Estimates for ideal, clean interfaces

* rhombohedral Y2C(10-14) grown on orthorhombic SrCO3(101): ML-estimated r²SCAN+rVV10 (remark: this method failed a lab check: work of separation) work of separation per unit area 0.9 J/m²
* hexagonal Zr2InN(0001) grown on hexagonal Ni3N(10-11): ML-estimated r²SCAN+rVV10 work of separation per unit area 4.9 J/m²
* Li(110) on In2O3(01−12) (corundum structure): ML-estimated r²SCAN+rVV10 (remark: this method failed a lab check: a work of adhesion's change between two substrates) interface separation energy 2.3 J/m²
* cubic GaAs(111)A grown on cubic InP(111)A: ML-estimated r²SCAN+rVV10 work of separation per unit area 1.7 J/m²